A fitted model's guesses (not first-principles results).

1. CrPSe3S (C2/m): ML-r2SCAN+rVV10 and PBEsol+U static dielectric constant κ 11
2. sodium beryllium phosphate (I-4): ML-r²SCAN static dielectric constant κ 5.5
3. BaCa4O5 (R-3m): ML-r2SCANh static dielectric constant κ 19
4. SrMo2O4(TaO4)2 (P21/c): ML-r²SCAN static dielectric constant κ 24
5. CdNi(CO3)2 (R-3): ML-r2SCAN+U, with HSE06's ε∞ static dielectric constant κ 8
6. SeSn2(CO3)2 (C2/m): ML-r2SCAN+U+rVV10 and HSE06 static dielectric constant κ 21
7. LuCo(CO3)2 (R-3): ML-r²SCAN static dielectric constant κ 10
8. Ba3MgPtO6 (P-1): ML-r²SCAN static dielectric constant κ 14
9. LiScPtSi (F-43m): ML-r2SCAN0 static dielectric constant κ 24
10. ditantalum pentoxide (C2/c): ML-HSE static dielectric constant κ 31
11. LTP (R-3c): ML-r²SCAN static dielectric constant κ 15
12. CdZnSe2 (I-42d): ML-r²SCAN static dielectric constant κ 10
13. Ba2CaSnSe4 (P2/m): ML-r2SCAN and r2SCAN+rVV10 static dielectric constant κ 32
14. MgZnCd2Sn4As8 (I-4): ML-r²SCAN static dielectric constant κ 16
15. Dy2Pt2Se7 (Fd-3m): ML-PBE0 static dielectric constant κ 18
16. SnMgCl6 (R-3): ML-r²SCAN static dielectric constant κ 5.6
17. NdTmCo2S3O3 (Imm2): ML-HSE static dielectric constant κ 17
18. barium chlorofluoride (P4/nmm): ML-r²SCAN static dielectric constant κ 8
19. Ca2B2Sn2O9 (Pbcn): ML-r²SCAN static dielectric constant κ 10
20. ZnInReAs2Se (R3m): ML-r2SCAN and r2SCAN+rVV10 static dielectric constant κ 19
21. MgSnTeO6 (P-31c): ML-r²SCAN static dielectric constant κ 10
22. ZnV3O7·3H2O (R-3): ML-r2SCAN+U+rVV10 and HSE06 static dielectric constant κ 10
23. MgGa4As4S (R3m): ML-r²SCAN static dielectric constant κ 12
24. BaMnH9 (I-4m2): ML-r²SCAN static dielectric constant κ 10